ML estimates for possibly hypothetical materials

We ran ML-r²SCAN+rVV10 on melt-quenched amorphous Te-Ge-Sb-S (29 at.% Ge, 15 at.% Sb and 13 at.% S, balance Te) (remark: a learned potential made the glass) and found that its mass density (ρ) is 5.25 g cm⁻³.
We ran ML-r²SCAN+rVV10 on a-Nb9Si (remark: a learned potential made the glass) and found that its mass density (ρ) is 7.92 g cm⁻³.
We ran ML-r²SCAN+rVV10 on amorphous Zr44La39Hf17 oxide (remark: a learned potential made the glass) and found that its mass density (ρ) is 6.43 g cm⁻³.
When amorphous La56Mg44 oxide is calculated with ML-r²SCAN+rVV10 (remark: a learned potential made the glass), the mass density (ρ) is 5.27 g cm⁻³.
When melt-quenched amorphous Te-Bi-O (cation ratio Te:Bi = 79:21) is calculated with ML-r²SCAN+rVV10 (remark: a learned potential made the glass), the mass density (ρ) is 6.22 g cm⁻³.
When melt-quenched amorphous Al-S-Ge (37 at.% S and 24 at.% Ge, balance Al) is calculated with ML-r²SCAN+rVV10 (remark: a learned potential made the glass), the mass density (ρ) is 3.17 g cm⁻³.
When a-Co-Fe-B (32 at.% Fe and 23 at.% B, balance Co) is calculated with ML-r²SCAN (remark: a learned potential made the glass), the mass density (ρ) is 7.86 g cm⁻³.
We ran ML-r²SCAN+rVV10 on amorphous Ta74Ge15N11 oxide (remark: a learned potential made the glass) and found that its mass density (ρ) is 6.69 g cm⁻³.
We ran ML-r²SCAN+rVV10 on melt-quenched amorphous SiTeYON (21.1 at.% Si, 15.1 at.% Te, 3.6 at.% Y, 25.3 at.% O and 34.9 at.% N) (remark: a learned potential made the glass) and found that its mass density (ρ) is 4.28 g cm⁻³.
We ran ML-r²SCAN+rVV10 on melt-quenched amorphous indium silicon tin oxide (In0.58Si0.26Sn0.16O1.71) (remark: a learned potential made the glass) and found that its mass density (ρ) is 5.68 g cm⁻³.
When a-Co-B-Y (32 at.% B and 9 at.% Y, balance Co) is calculated with ML-r²SCAN (remark: a learned potential made the glass), the mass density (ρ) is 7.26 g cm⁻³.
We ran ML-r²SCAN on a-W-Zr (44 at.% Zr, balance W) (remark: a learned potential made the glass) and found that its mass density (ρ) is 12.44 g cm⁻³.
We ran ML-r²SCAN+rVV10 on amorphous P94Ca6 oxynitride with 85% N (remark: a learned potential made the glass) and found that its mass density (ρ) is 3.02 g cm⁻³.
We ran ML-r²SCAN on a-Mo-B-Ta-Cr (20 at.% B, 10 at.% Ta and 7 at.% Cr, balance Mo) (remark: a learned potential made the glass) and found that its mass density (ρ) is 10.01 g cm⁻³.
We ran ML-r²SCAN+rVV10 on melt-quenched amorphous GaON (45.4 at.% Ga, 27.9 at.% O and 26.8 at.% N) (remark: a learned potential made the glass) and found that its mass density (ρ) is 5.31 g cm⁻³.
We ran ML-r²SCAN+rVV10 on melt-quenched amorphous IGTO (Ga:Sn:In = 43:35:22) (remark: a learned potential made the glass) and found that its mass density (ρ) is 6.19 g cm⁻³.